Rough figures, taken from calculations and perturbed at random

4H-SiC, carbon interstitial beside substitutional silicon on the carbon sublattice | approximate HSE06 (remark: at or just beyond a band edge in HSE06) | 0/-2 thermodynamic level (from VBM) 3.28 eV
monoclinic HfO2 (space group P21/c), N_i interstitial beside an extra, interstitial N atom | approximate HSE06 (remark: the host may rearrange around N_i–N_i(-4); N_i–N_i(-4) may not be converged; N_i–N_i(-6) can rearrange into a lower defect; N_i–N_i(-6) is lower with its parts further apart; the host may rearrange around N_i–N_i(-6); N_i–N_i(-6) may not be converged) | location of ε(-4/-6) above the valence band edge 5.68 eV